amorphous SiO2/HfO2 with an oxide layer of 50% Ge and 50% W was studied in ML-r2SCAN (remark: a learned potential made the glass; this method failed a lab check; the HfO2 is largely crystalline), where its threshold shift equals -0.198 V.
amorphous SiO2/HfO2 with an oxide layer of 75% Sr and 25% U was studied in ML-r2SCAN (remark: a learned potential made the glass; this method failed a lab check; the HfO2 is largely crystalline), where its threshold shift equals -0.749 V.
amorphous SiO2/HfO2 with an oxide layer of 50% Rb and 50% Ta, at 10.9×10¹⁴ cations/cm² was studied in ML-r2SCAN (remark: a learned potential made the glass; this method failed a lab check; the HfO2 is largely crystalline), where its threshold shift equals -1.183 V.
an amorphous SiO2–HfO2 dielectric stack incorporating a layer of Rb–Sm–O with cation fractions of 75% Rb and 25% Sm was studied in ML-r2SCAN (remark: a learned potential made the glass; this method failed a lab check; the HfO2 is largely crystalline), where its threshold shift equals -1.745 V.
Within ML-r2SCAN, an amorphous SiO2–HfO2 dielectric stack incorporating a layer of Be–Y–O with cation fractions of 75% Be and 25% Y (remark: a learned potential made the glass; this method failed a lab check; the HfO2 is largely crystalline) is found to have a threshold shift of -0.070 V.
amorphous SiO2/HfO2 with an oxide layer of 75% Yb and 25% Ge was studied in ML-r2SCAN (remark: a learned potential made the glass; this method failed a lab check; the HfO2 is largely crystalline), where its threshold shift equals -0.212 V.
Within ML-r2SCAN, an amorphous SiO2–HfO2 dielectric stack incorporating a layer of Ca–Dy–O with cation fractions of 50% Ca and 50% Dy (remark: a learned potential made the glass; this method failed a lab check; the HfO2 is largely crystalline) is found to have a threshold shift of -0.663 V.
an amorphous SiO2–HfO2 dielectric stack incorporating a layer of V–Ce–O with cation fractions of 75% V and 25% Ce was studied in ML-r2SCAN (remark: a learned potential made the glass; this method failed a lab check; the HfO2 is largely crystalline), where its threshold shift equals -0.356 V.